Rough figures, taken from calculations and perturbed at random.

For the Fᵢ-Si_C complex in 4H-SiC (#186), we find the approximate r2SCAN meta-GGA transition level (+/-) above Ev to be about 1.26 eV.
Note on the N_O-Hf_In complex in cubic In₂O₃ (remark: Hf_In–N_O(+5) has rearranged away from the named sites; Hf_In–N_O(+5) may not be converged; Hf_In–N_O(+3) has rearranged away from the named sites): transition level (5+/3+) above Ev with approximate HSE06 hybrid DFT is about 1.14 eV.
In the case of Y on Hf's site next to Y on Hf's site in HfSiO4 (I41/amd), the double acceptor level (-/2-) above Ev from approximate HSE06 hybrid DFT is about 0.5 eV.
The short answer is that the approximate PBE0 double donor level (2+/+) above Ev for the Cuᵢ-Zn_Al complex in alpha-Al₂O₃ (remark: Zn_Al–Cu_i(+2) can rearrange into a lower defect; Zn_Al–Cu_i can rearrange into a lower defect) is about 2.04 eV.
System: the V_In-Si_Ga complex in CuAu-I ordered In₀.₅Ga₀.₅As (#115, ordered alloy) (remark: Si_Ga–v_In(-1) can rearrange into a lower defect; Si_Ga–v_In(-2) can rearrange into a lower defect; Si_Ga–v_In can rearrange into a lower defect); functional: approximate HSE06 hybrid DFT; double acceptor level (-/2-) above Ev: 0.52 eV.
The predicted double donor level (2+/+) above Ev for the Liᵢ-Zn_Ga complex in monoclinic Ga₂O₃, using approximate HSE06 hybrid DFT, is 0.2 eV.
The donor level (+/0) above Ev that approximate HSE06 hybrid DFT assigns to the Fᵢ-Be_Ga complex in hexagonal GaN (remark: Be_Ga–F_i(+1) can rearrange into a lower defect; Be_Ga–F_i can rearrange into a lower defect) is 0.2 eV.
When F on O's site next to a vacancy of O in HfSiO4 (I41/amd) is treated with approximate PBE0, the transition level (3+/+) above Ev is about 3.48 eV.
Next is the B_N-Al_B complex in h-BN (#194), where approximate r2SCAN meta-GGA puts the acceptor ionization energy (0/-) at about 2.51 eV.
At the approximate HSE06 hybrid DFT level, the donor level (+/0) above Ev for the Zn_Al-Ti_Al complex in wurtzite AlN is 0.75 eV.
The approximate HSE06 hybrid DFT functional places the double acceptor level (-/2-) above Ev for the Zr_Hf-Ti_Hf complex in orthorhombic HfO₂ (#29) at 5.2 eV.
